Wherever a method is named below, the value is a machine-learned estimate of what it would give, not a calculation or measurement. Some random noise has been added.

With exchange and correlation described by estimated r²SCAN, the segregation energy (final minus initial energy as the dopant leaves the semiconductor interior for the best interface site) for a single zinc interstitial sitting between the NiAs₂ film and the Si (001) surface (remark: an idealized interface) is about -2.3 eV.
The estimated r²SCAN result for the energy of segregation (dopant at the optimal interface site minus dopant in the semiconductor) of an extra gold atom between lattice sites placed at the Zr₂Ag (relaxed from COD 1509570)-on-Ge (001) interface (remark: an idealized interface) is -3.3 eV.
With exchange and correlation described by estimated r²SCAN, the energy of segregation (dopant at the optimal interface site minus dopant in the semiconductor) for the magnesium-on-Ge substitution at an interface site in the Ag (fcc)/Ge (111) stack (remark: an idealized interface) is -0.6 eV.
The predicted segregation energy (negative when the best interface site is more stable than a site inside the semiconductor) for an interstitial tantalum atom where NiSi₂ (fluorite type) meets SiGe (001) (remark: an idealized interface), using estimated r²SCAN, is -3.22 eV.
According to estimated r²SCAN, the energy of segregation (dopant at the optimal interface site minus dopant in the semiconductor) for an extra zinc atom between lattice sites at the SiGe (110) face beneath a layer of Pb (fcc) (remark: an idealized interface) equals -2.07 eV.
Turning to the Ni₃Ge/Si (111) interface with substitutional nitrogen (remark: an idealized interface), the estimated r²SCAN interfacial dopant segregation energy amounts to about -2.1 eV.
With exchange and correlation described by estimated r²SCAN, the segregation energy (best interface site versus semiconductor bulk, negative values favour pile-up) for one zinc atom in an interstitial position where YSi meets Ge (110) (remark: an idealized interface) is -1.8 eV.
Turning to one tungsten atom in an interstitial position at the Pt₃In/Si (110) interface (remark: an idealized interface), the estimated r²SCAN bulk-to-interface segregation energy amounts to -2.30 eV.
With the estimated r²SCAN functional, the bulk-to-interface transfer energy (dopant energy at the best interface site minus that in the semiconductor) for the N_i defect at the boundary between SiGe (001) and a film of Ir₂Si (Co2Si type) (remark: an idealized interface) works out to -2.2 eV.
Within estimated r²SCAN, the interfacial segregation energy for a single nickel interstitial where PdGe meets Ge (111) (remark: an idealized interface) comes to -2.08 eV.
Our estimated r²SCAN estimate of the energy of segregation (dopant at the optimal interface site minus dopant in the semiconductor) for a-B₀.₉Hf₀.₁O₁.₅₅ on Si (001) with the arsenic-on-Si substitution at the interface (remark: an idealized interface; a learned potential made the glass) is -0.8 eV.
For Au on Si (110) with the Co_i defect at the interface (remark: an idealized interface), we find the estimated r²SCAN best-site segregation energy to be about -0.9 eV.
The dopant segregation energy for the selenium-on-Si substitution at the boundary between SiGe (001) and a film of TaRh₃ (relaxed from COD 1537859) (remark: an idealized interface), according to estimated r²SCAN, is -1.0 eV.
According to estimated r²SCAN, the minimum segregation energy (interface minus semiconductor interior, at the most favourable site) for a single boron atom replacing Ge at the buried interface of Pd-covered Ge (001) (remark: an idealized interface) equals about -0.5 eV.
Going by estimated r²SCAN, the energy of segregation (dopant at the optimal interface site minus dopant in the semiconductor) for gallium on the Si sublattice at the interface that SiGe (110) forms with NiGe (remark: an idealized interface) should be about -0.39 eV.
